Surrogate-model predictions

P2/c MgWO4(010) on Pmn21 AgCd2GaS4(100) was studied in ML-estimated r2SCAN+rVV10, where its separation work equals 0.56 J/m^2.
Cu<sub>3</sub>Au(111) on an O-terminated PdCoO<sub>2</sub>(0001) (delafossite structure) substrate was studied in ML-estimated r2SCAN+rVV10 (remark: this method has passed no lab check, and failed one on pairs that react), where its ideal work of separation (W<sub>sep</sub>) equals 2.51 J/m^2.
Within ML-estimated r2SCAN+rVV10, Sr(111) on SiC(10−10) (4H structure) (remark: this method failed its lab check) is found to have an ideal work of separation (W<sub>sep</sub>) of 2.22 J/m^2.
Within ML-estimated r2SCAN+rVV10, Pt<sub>3</sub>Ge<sub>2</sub>(001) on a Cs<sub>2</sub>O(0001) substrate (remark: this method failed a lab check: work of separation) is found to have a separation work of 0.53 J/m^2.